Values estimated by a neural network for real and hypothetical materials (not simulated directly)

formula, space group, system, theory, remark, result
(SnO2)0.53(HfO2)0.36(ZnO)0.11 glass, -, -, ML-r2SCAN+rVV10, a learned potential made the glass, formation energy -2.45 eV/atom
Pnma LaYO3(100)/Pnma YCuS2(101) junction, -, -, ML-r2SCAN+rVV10 with HSE06 band edges, -, valence offset (film less substrate) -1.86 eV
P63/m PrBr3(10-10) on P63/mmc BN(0001), -, -, ML-r2SCAN+rVV10 with HSE06 band edges, 4f levels left out, valence offset (film less substrate) -1.09 eV
Mo(110) on YAlO3(001), -, -, ML-r2SCAN+rVV10, this method failed a lab check, work of separation 1.98 J/m²
BaY2Hf4Te12, C2/m, "Hf vacancy, in the growth that favours it most", ML-r2SCAN with HSE06 band edges, further charges may be stable, formation energy with Fermi level in mid gap 1.67 eV
VN(100) contact to single-layer MoSSe (S side down), -, -, ML-r2SCAN+rVV10, -, unrelaxed work of separation 0.72 J/m²
"R-3m KYS2(10-14) covered by Pm-3m HfRu(111), coincidence cell 2", -, -, ML-r2SCAN+rVV10, this method failed a lab check, work of separation 1.69 J/m²
GaCa3N3, No. 166, -, ML-HSE06, -, predicted band gap 1.70 eV
C36H36N2Si2, No. 2, -, ML-r2SCAN+rVV10, -, bulk modulus 11.7 GPa
"Pm-3m Cu3I(100) covered by Fm-3m Pd(100), coincidence cell 2", -, -, ML-r2SCAN+rVV10, this method failed a lab check, work of separation 2.54 J/m²
amorphous Si60P37Al3 oxide, -, -, ML-r2SCAN+rVV10, a learned potential made the glass, formation energy -2.70 eV/atom
Tc3Sc on amorphous SiO2, -, -, ML-r2SCAN, a learned potential made the glass, unrelaxed work of separation 2.53 J/m²
Hf2Pd/ZnO(000-1) interface, -, -, ML-r2SCAN, -, interface energy -4.55 J/m²
F-43m LiZnP(110) covered by P4/nmm ZrSiSe(001), -, -, ML-r2SCAN+rVV10, this method failed a lab check, work of separation 0.41 J/m²
ZrN(100) contact to single-layer WS2, -, -, ML-r2SCAN+rVV10 with HSE06 band edges, this method failed a lab check, electron barrier 0.20 eV
Sn3Na2GeAs2H4O13, No. 33, -, ML-r2SCAN, without LO-TO splitting, highest zone-center phonon frequency 3349 cm⁻¹
MoScLaO6, No. 163, -, ML-r2SCAN, without LO-TO splitting, highest zone-center phonon frequency 759 cm⁻¹
RbCoSe2O8, No. 2, temperature: 300, ML-r2SCAN+rVV10, -, mean lattice thermal conductivity with one isotope of each element at 300 K by the Boltzmann equation in r2SCAN 1.78 W/(m K)
ZnScCa8Si2Ge2, No. 38, -, ML-r2SCAN, -, plasma frequency 1.48 eV
β-In0.5Al0.5GaO3/β-Al0.25In0.5Ga1.25O3 grown on β-Al0.5In0.25Ga1.25O3(010), -, -, an ML model of a dielectric-dependent hybrid + SOC, this method failed a lab check, electron barrier from the first layer into the second -0.18 eV
MgTe0.6875S0.3125/InAs grown on InP(001), -, -, ML-HSE06 + SOC, this method failed a lab check, electron barrier from the first layer into the second -1.43 eV
BaTiO3/KTa0.5Nb0.5O3 on BaZrO3(001), -, -, an ML model of a dielectric-dependent hybrid + SOC, this method failed a lab check, electron barrier from the first layer into the second -0.09 eV
TiSiSn2S8, No. 31, -, ML-r2SCAN, -, shear modulus 15.7 GPa
Bi2Ba2S5, No. 148, "Bi-site vacancy, in the growth that favours it most", ML-r2SCAN with HSE06 band edges, further charges may be stable, formation energy with Fermi level in mid gap 1.02 eV
MoBaF8, No. 89, -, ML-HSE06, -, predicted band gap 4.09 eV
ordered AlSe0.5Te0.5, No. 160, (11-20) face, ML-r2SCAN, -, surface energy 0.59 J/m²
O2Bi2F6, No. 64, "(100) face, from the bulk band edges", ML-r2SCAN+rVV10, -, ionization potential 8.07 eV
CeSm3Te6Cl, No. 4, (100) face, ML-r2SCAN, -, surface energy 0.41 J/m²
W7Nb6, No. 166, (10-11) face, ML-r2SCAN, -, surface energy 3.21 J/m²
Fm-3m TbAs(100) contact on R-3 MnTiO3(0001), -, -, ML-r2SCAN+rVV10 with HSE06 band edges, this method failed a lab check; 4f levels left out, electron barrier 1.12 eV
(HfO2)0.891(Y2O3)0.036(ZrO2)0.073 glass, -, -, ML-r2SCAN+rVV10, a learned potential made the glass, density 8.96 g/cm³
amorphous Ge40Sb31S29, -, -, ML-r2SCAN with HSE06's shift, a learned potential made the glass; this method failed a lab check, predicted Tauc gap 0.36 eV